Estimates from a network trained on simulations for possibly hypothetical materials (not simulated directly):

* CaAgAsSe3 in P21/m: ML-r²SCAN+rVV10 density of states effective mass of holes 2.89 m_e
* Tl3NbS4 in Pnma, orthorhombic: ML-r²SCAN+rVV10 density of states effective mass of holes 1.95 m_e
* InGaSeS2 in R3m, rhombohedral: ML-r²SCAN+rVV10 density of states effective mass of holes 4.4 m_e
* TlTaF6 in R-3m, rhombohedral: ML-r2SCAN density of states effective mass of holes 2.72 m_e